Estimates for ideal, clean interfaces

| crystal | theory | remark | work of separation [J/m²] |
|---|---|---|---|
| cubic YZn(111) covered by bcc Nb(100) | ML-estimated r2SCAN+rVV10 | - | 3 |
| fcc Au(111) covered by cubic MgPd(111) | ML-estimated r2SCAN+rVV10 | - | 2.58 |
| tetragonal BaTe₂(112) covered by monoclinic Nb₂Se₃(101̄) | ML-estimated r2SCAN+rVV10 | this method failed a lab check: work of separation | 0.61 |
| cubic Ge(100) covered by orthorhombic FeB(210) | ML-estimated r2SCAN+rVV10 | this method failed a lab check: work of separation | 2.25 |
| cubic RbI(100) covered by tetragonal ZrH₂(101) | ML-estimated r2SCAN+rVV10 | this method failed a lab check: work of separation | 0.28 |
| cubic ZnSe(110) covered by hexagonal Zr₅Al₃C(101̄0) | ML-estimated r2SCAN+rVV10 | this method failed a lab check: work of separation | 1.65 |
| tetragonal Mo₅Si₃(101) covered by tetragonal Hf₂Ge(112) | ML-estimated r2SCAN+rVV10 | - | 4.26 |
| TiN(110) (rock salt type)–TiAl(101) interface | ML-estimated r2SCAN+rVV10 | this method has passed no lab check, and failed one on pairs that react | 3.48 |
| orthorhombic K₂PtS₂(011) covered by orthorhombic Pb₃O₄(110) | ML-estimated r2SCAN+rVV10 | - | 0.78 |
| orthorhombic V₆Si₅(110) covered by rhombohedral Bi₄Se₃(0001) | ML-estimated r2SCAN+rVV10 | - | 1.91 |
| cubic GaN(110) covered by CsCl-type TbZn(110) | ML-estimated r2SCAN+rVV10 | this method failed a lab check: work of separation | 2.46 |
| tetragonal Ta₄N₅(001) covered by cubic NdSe(100) | ML-estimated r2SCAN+rVV10 | - | 1.7 |
| monoclinic Al₂O₃(100) covered by cubic TiCoSb(100) | ML-estimated r2SCAN+rVV10 | - | 0.82 |
| Mn5Si3-type Y₅Si₃(0001) covered by hexagonal Co(0001) | ML-estimated r2SCAN+rVV10 | - | 3.13 |
| orthorhombic Zn₂SnO₄(010) [spinel (110)] covered by cubic C(110) | ML-estimated r2SCAN+rVV10 | - | 2.67 |
| Pnma Ca3AsN(100) on Fm-3m PbTe(110) | ML-estimated r2SCAN+rVV10 | - | 0.93 |
| Pm-3m SmRh(110) on I4/mmm In(001) | ML-estimated r2SCAN+rVV10 | - | 1.92 |
| Pb(001) on YB2(10−11) (aluminium diboride structure) | ML-estimated r2SCAN+rVV10 | this method has passed no lab check, and failed one on pairs that react | 1.43 |
| tetragonal RbAlF₄(001) covered by rhombohedral UO₂F₂(0001) | ML-estimated r2SCAN+rVV10 | - | 0.15 |
| cubic TiRu(111) covered by hexagonal Be(101̄0) | ML-estimated r2SCAN+rVV10 | - | 5.15 |
| antifluorite Na₂O(110) covered by orthorhombic CoGe₂(201) | ML-estimated r2SCAN+rVV10 | this method failed a lab check: work of separation | 1.37 |
| P42/mnm CoGa3(111) on P42/mnm IrO2(100) | ML-estimated r2SCAN+rVV10 | - | 2.81 |
| P4/mbm Mo3B2(201) on P-3m1 Ba3MgNb2O9(01-11) | ML-estimated r2SCAN+rVV10 | this method failed a lab check: work of separation | 1.61 |
| monoclinic BiO₂(100) covered by α-Cr₂O₃(011̄2) | ML-estimated r2SCAN+rVV10 | - | 0.8 |
| LaScO₃(010) (orthorhombic perovskite type)–Cr(110) interface | ML-estimated r2SCAN+rVV10 | this method failed a lab check: a work of adhesion's change between two substrates | 1.74 |
| Pm-3m FeCo(110) on Pmc21 AlGaN2(100) [wurtzite (11-20)] | ML-estimated r2SCAN+rVV10 | this method failed a lab check: work of separation | 2.19 |
| rhombohedral CaCN₂(011̄2) covered by tetragonal BaWO₄(001) | ML-estimated r2SCAN+rVV10 | - | 0.68 |
| R-3m BaSiF6(11-20) on R-3m TlBiS2(0001) | ML-estimated r2SCAN+rVV10 | - | 0.22 |
| Pm-3n V3Si(111) on R-3m MgAl2Se4(0001) | ML-estimated r2SCAN+rVV10 | this method failed a lab check: work of separation | 1.26 |
| hexagonal Co(101̄1) covered by trigonal Sb₂Te(0001) | ML-estimated r2SCAN+rVV10 | - | 1.75 |
| orthorhombic RuB₂(001) covered by rutile IrO₂(110) | ML-estimated r2SCAN+rVV10 | - | 2.43 |
| R-3 CrBr3(0001) on Fm-3m Mg2Sn(111) | ML-estimated r2SCAN+rVV10 | - | 0.33 |